Ga(010) on Ta3N5(110) (pseudobrookite structure) | ML-r2SCAN+rVV10 (remark: this method failed a lab check) | work of separation 1.22 J/m²
La4Zn3CuO10 (space group R3) | ML-r2SCAN, quasi-harmonic to first order | mean linear thermal expansion at 300 K by r2SCAN 10.1 10⁻⁶/K
MgZn6Ga6 (space group Immm) | ML-DFT (r2SCAN) | formation energy 0.06 eV per atom
1L-GaTe supported on IrTe2 | ML-r2SCAN+rVV10 | unrelaxed work of separation 0.27 J/m²
Rb2GdScO4 (space group P-31m), (11-21) surface, from the bulk band edges | ML-DFT (r2SCAN) | ionization potential 3.62 eV
Pbca HfO2(010)/Ibam SiS2(010) junction, fit 3 | ML-r2SCAN+rVV10 with HSE06 band edges | valence offset (film less substrate) -1.15 eV
amorphous 89.5WO3–10.5La2O3 (mol%) | ML-DFT (r2SCAN) (remark: a learned potential made the glass) | static dielectric constant 11.3
La2Cu3AgGa4 (space group P-4m2) | ML-DFT (r2SCAN) | formation energy -0.46 eV per atom
amorphous S60Si32Ge8 oxide | ML-r2SCAN+rVV10 (remark: a learned potential made the glass) | Young's modulus 47.7 GPa
Na2Mn6Sb3N4 (space group P63/mmc) | ML-DFT (r2SCAN) | predicted band gap 0.00 eV
tin disulfide (space group P-3m1), Al-on-Sn substitution, in the growth that favours it most | ML-r2SCAN+rVV10 with HSE06 band edges (remark: further charges may be stable) | formation energy with Fermi level in mid gap 0.77 eV
C6H5O4N2F (space group P21/c) | ML-r2SCAN+rVV10 | formation energy -0.47 eV per atom
(121) IrEuO3 surface (space group Pnma) | ML-DFT (r2SCAN) | surface energy 1.42 J/m²
KHI2 (space group I4/mcm) | ML-DFT (r2SCAN) | bulk modulus 11.2 GPa
a-Sc2O3/GaP heterojunction | ML-r2SCAN with hybrid band edges (remark: a learned potential made the glass; this method failed a lab check) | electron barrier 1.32 eV
V4GaSnN2 (space group Pmmn), neutral Ga monovacancy, Ga-rich | ML-DFT (r2SCAN) | formation energy 1.65 eV
1L-Sb2Te3 supported on MoSi2(110) | ML-r2SCAN+rVV10 with HSE06 band edges (remark: this method failed a lab check) | electron barrier -0.24 eV
(31-1) OCl surface (space group C2/m) | ML-r2SCAN+rVV10 | surface energy 0.13 J/m²
InP/Hg0.625Cd0.375S0.875Se0.125 heterojunction (substrate: InP(001)) | ML-HSE06 with spin–orbit coupling (remark: this method failed a lab check) | electron barrier from the first layer into the second -0.81 eV
Sr3CaMn2W2O12 (space group P1) | ML-r2SCAN+U+rVV10 | mean electron effective mass 3.3 electron masses
GaAs/MgSe heterojunction (substrate: Ge(110)) | ML-HSE06 with spin–orbit coupling (remark: this method failed a lab check) | hole barrier from the first layer into the second 1.81 eV
(101) TiRh2B2H surface (space group I4/mmm) | ML-DFT (r2SCAN) | surface energy 1.80 J/m²
TiGa3GeAsSe9 (space group P-1) | ML-r2SCAN and r2SCAN+rVV10 | static dielectric constant 17.2
AgTaO3/SrTiO3 on CaZrO3(001) | an ML model of a dielectric-dependent hybrid with spin–orbit coupling (remark: this method failed a lab check) | electron barrier from the first layer into the second -0.13 eV
(001) Sc5ZrC4 surface (space group C2/m) | ML-DFT (r2SCAN) | surface energy 1.45 J/m²
amorphous Sb27Se29Nb44 | ML-r2SCAN with HSE06's shift (remark: a learned potential made the glass; this method failed a lab check) | predicted Tauc gap 1.78 eV
YGaO3/LaAlO3 on Na0.5Ag0.5SbO3(001) | an ML model of a dielectric-dependent hybrid with spin–orbit coupling (remark: this method failed a lab check) | electron barrier from the first layer into the second -0.34 eV
CaPtRh2O6 (space group Cmmm) | ML-DFT (r2SCAN) | shear modulus 74 GPa
amorphous 52.9Ga2O3–15.1In2O3–16.8SiO2–15.1ZnO (mol%) | ML-DFT (r2SCAN) (remark: a learned potential made the glass) | static dielectric constant 11.4
NbSi2 on ZnTe(001) | ML-DFT (r2SCAN) | interface energy 1.55 J/m²
Ni15Sb2Te2 (space group Amm2) | ML-DFT (PBEsol) | resistivity at 300 K 35.5 μΩ cm
(100) BiSc3O6 surface (space group P21/m), from the bulk band edges | ML-hybrid DFT (HSE06) | ionization potential 5.76 eV